Estimates, from a fitted model

# ML-estimated formation enthalpy [eV/atom]; ML-estimated thermal conductivity [W/(m K)]; ML-estimated linear thermal expansion coefficient [ppm/K]; ML-estimated shear modulus [GPa]
BaAsNO₅ is -1.7 1.88 17.3 18
Rb₃Se₂ is -1.2 0.75 31.8 8
LuNi is -0.44 36.0 13.6 34
GeSb₄Se₇ is -0.27 0.73 17.2 21
Hf₅P₃ is -1.2 6.6 8.9 80
Pm3̄m WO₂.₈F₀.₂ is -2.2 5.3 4.3 79
In₂TiGa is -0.26 36.3 15.1 55
TmH₂BrO₂ is -2.2 1.75 18.9 30